## AlZnLiS3 in No. 36
ML-r2SCAN and r2SCAN+rVV10 results
electronic permittivity: 4.43

## CdZnAl2P2S2 in No. 160
ML-r2SCAN results
electronic permittivity by r2SCAN: 6.36

## K4GeSe4 in No. 218
ML-r2SCAN and r2SCAN+rVV10 results
electronic permittivity: 3.70

## MgCO3·5H2O in P1
ML-r2SCAN results
electronic permittivity by r2SCAN: 2.22

## strontium orthotitanate (Sr2TiO4) in No. 163
ML-r2SCAN results
electronic permittivity: 3.51

## CaFe2O4-type strontium yttrium oxide
ML-r2SCAN results
electronic permittivity: 3.85

## Cd4MgS5 in No. 82
ML-r2SCAN results
electronic permittivity: 5.06

## hexagonal perovskite rubidium nickel chloride
ML-r2SCAN+U+rVV10 and HSE06 results
electronic permittivity: 2.96

## AgPrP2O7 in No. 115
ML-r2SCAN and HSE06 results
electronic permittivity: 2.84

## lanthanum gallate (LaGaO3) in No. 161
ML-HSE06 results
electronic permittivity: 4.36

## ZnLaCrO4 in I4mm
ML-r2SCAN+U and HSE06 results
electronic permittivity: 4.67

## Th2FeS5 in No. 15
ML-HSE06 results
electronic permittivity: 7.57

## K2UTeAs2O12 in P-1
ML-r2SCAN results
electronic permittivity by r2SCAN: 3.03

## CuBGe4N4 in No. 215
ML-r2SCAN results
electronic permittivity: 8.9

## Ta2Ba2O7 in No. 12
ML-HSE06 results
electronic permittivity: 2.88

## TmPdB5O10 in Ibam
ML-HSE06 results
electronic permittivity: 3.14

## Ag3Al3Sc2CaTe4O6 in No. 2
ML-B3LYP results
electronic permittivity: 6.07

## BaB5O7N in No. 33
ML-HSE06 results
electronic permittivity: 2.92

## Zn2Gd2O5 in R3m
ML-r2SCAN results
electronic permittivity by r2SCAN: 4.21

## CdCaBaTeO6 in No. 216
ML-r2SCAN results
electronic permittivity: 3.91

## Cu2TlBr3 in No. 1
ML-r2SCAN and r2SCAN+rVV10 results
electronic permittivity: 4.75

## TaTi2AsO9 in P1
ML-r2SCAN results
electronic permittivity by r2SCAN: 5.08

## TiHgSiO5 in No. 62
ML-r2SCAN results
electronic permittivity: 4.34

## CaGe2(BO3)2 in R-3
ML-HSE06 results
electronic permittivity: 3.18

## AlCdY3S7 in No. 173
ML-HSE06 results
electronic permittivity: 6.11

## huntite-type yttrium chromium borate
ML-r2SCAN and HSE06 results
electronic permittivity: 3.69

## NaPO2F2 in No. 14
ML-r2SCAN results
electronic permittivity: 1.99

## double perovskite IrMgLa2O6
ML-PBEsol+U results
electronic permittivity: 6.80

## magnesium selenide (MgSe) in No. 186
ML-HSEsol results
electronic permittivity: 4.23

## IrBiS in No. 14
ML-HSE06 results
electronic permittivity: 17.4

## Ti8H20Br2CoO6 in P-1
ML-r2SCAN+rVV10 and HSE06 results
electronic permittivity: 5.19

## gallium phosphate (GaPO4) in No. 88
ML-HSE06 results
electronic permittivity: 2.76